ML estimates:

ML-r²SCAN gives B₄Os₂Ru₃W₆ (space group Immm) a C44 of 195 GPa.
ML-r²SCAN predicts that the Ni-Pd-Pt compound Ni₃PdPt₂ (space group P4/mmm) has a C44 of 117 GPa.
ML-r²SCAN predicts that Al5ZnSi2 (space group P4/mmm) has a C44 of 26 GPa.
ML-r²SCAN gives Ba3ScHf2O8 (space group C2/m) a C44 of 68 GPa.
ML-r²SCAN gives Ti₃Zn₃N (titanium zinc nitride) (space group Fd3̄m) a C44 of 103 GPa.
ML-r²SCAN gives CdZn₄Se₄S (space group Imm2) a C44 of 34 GPa.
ML-r²SCAN predicts that the W-Cr-Ga compound WCrGa₄ (space group Pma2) has a C44 of 71 GPa.
ML-r²SCAN gives Y₂MnRh₃Ge₄ (yttrium manganese rhodium germanide) (space group P4̄m2) a C44 of 52 GPa.
ML-r²SCAN predicts that the La-Fe-Au compound La₅FeAu₂ (space group Pbam) has a C44 of 15 GPa.
ML-r²SCAN gives MgPd₄In₂Si (magnesium palladium indium silicide) (space group P4/mmm) a C44 of 52 GPa.
ML-r²SCAN predicts that the Zn-Al compound ZnAl₃ (space group Cmmm) has a C44 of 35 GPa.
ML-r²SCAN predicts that Sc₇SiAgSn₈Pt₇ (space group P6̄) has a C44 of 56 GPa.